Estimates, from a fitted model

Each compound, then its ML-estimated formation enthalpy [eV/at.]
Sr2Ca10Sm2Si2O19 = -3.4
Co4Os = 0.05
vanadium oxide VO3 = -2.1
LaTa5 = 0.08
Ba4Sr4B4Sb2O19 = -2.9
NbAl1.1Cu0.9 intermetallic = -0.38
calcium ferrate(VI) = -1.8
BaFe13 intermetallic = 0.06
H3GaN2 = -0.36
HSrN = -0.76
potassium metagermanate (C2/m) = -2.1
Eu4Te4Ge9Se15 = -0.8
Ru2Pb intermetallic = 0.33
SiN = -1.2
Li8SiTe6 = -0.9
STl3 = -0.25
vanadium gadolinium nitride V0.97Gd0.03N2 (I4_1/amd) = -0.61
GdRh4 intermetallic = -0.39
Mn5Sn3 intermetallic = -0.11
EuNi4.6Zn0.4 intermetallic = -0.22
TaTm intermetallic = 0.02
magnesium bromide MgBr3 = -1.4
Y4IrCe intermetallic (F-43m) = -0.42
Al7Pd3 intermetallic = -0.62
ordered Ge0.75Sn0.25 = 0.02
MgSN2 = -0.38
Rb7Fe3Hg2F20 = -2.6
cobalt(II) telluride = -0.20
NaTl2HCl6 = -1.1
iron dihydride = 0.00
rubidium rhenium oxide Rb5ReO6 = -1.8
B4Fe5Nd2 = -0.35